Estimated by a model fitted to DFT

estimated HSE06 run on beta-Si3N4 (P63/m), Zr-on-Si substitution and the Ti_Si substitutional defect on neighbouring sites finished: equilibrium binding energy at mid-gap = 0.09 eV